Output of a DFT surrogate for known or invented materials

According to ML-r2SCAN+rVV10, a-B0.856C0.078N0.067:H (10 at.% H, 2.050 g/cm3) (remark: a learned potential made the glass) has an E_form of 0.1 eV/atom.

At the ML-r2SCAN+rVV10 level, a-Zn-Si-Sn-Al-O (cation ratio Zn:Si:Sn:Al = 53:21:13:13) (remark: a learned potential made the glass) shows an E_form of -2.2 eV/atom.

At the ML-r2SCAN+rVV10 level, a-Si-B-P-O (cation ratio Si:B:P = 60:21:19) (remark: a learned potential made the glass) shows an E_form of -2.7 eV/atom.

According to ML-r2SCAN+rVV10, amorphous Sn59Si23Ga18 oxide (remark: a learned potential made the glass) has an E_form of -2.0 eV/atom.

At the ML-r2SCAN+rVV10 level, a-Sn-Zn-Al-Si-O (cation ratio Sn:Zn:Al:Si = 55:17:14:14) (remark: a learned potential made the glass) shows an E_form of -2.1 eV/atom.

According to ML-r2SCAN+rVV10, amorphous zirconium-hydrogen (74 at.% Zr and 26 at.% H, 2.096 g/cm3) (remark: a learned potential made the glass) has an E_form of -0.2 eV/atom.

According to ML-r2SCAN+rVV10, a-Si:H (25 at.% H, 2.329 g/cm3) (remark: a learned potential made the glass) has an E_form of 0.3 eV/atom.

According to ML-r2SCAN+rVV10, a-(Si0.96Zr0.04)O2 (remark: a learned potential made the glass) has an E_form of -3.0 eV/atom.